Output of a DFT surrogate (not first-principles results):

Crystal, Method, Remark, Electron barrier [eV]
monolayer PtS2 on WSi2(110), ML-r2SCAN+rVV10 with HSE06 band edges, this method failed a lab check, 1.1
VTe2/monolayer α-In2Se3 (tetrahedral In down), ML-r2SCAN+rVV10 with HSE06 band edges, this method failed a lab check, 0.9
Ca2N/monolayer α-In2Se3 (tetrahedral In down), ML-r2SCAN+rVV10 with HSE06 band edges, this method failed a lab check, 0.3
Tl(10-10)/monolayer GaS, ML-r2SCAN+rVV10 with HSE06 band edges, this method failed a lab check, 0.4
CuZn(110)/monolayer SnO, ML-r2SCAN+rVV10 with HSE06 band edges, this method failed a lab check, 1.4
monolayer GaS on Sn(101), ML-r2SCAN+rVV10 with HSE06 band edges, this method failed a lab check, 0.6
monolayer PdS2 on VTe2, ML-r2SCAN+rVV10 with HSE06 band edges, this method failed a lab check, 0.9
monolayer Sb2Te3 on Os(10-10), ML-r2SCAN+rVV10 with HSE06 band edges, this method failed a lab check, -0.1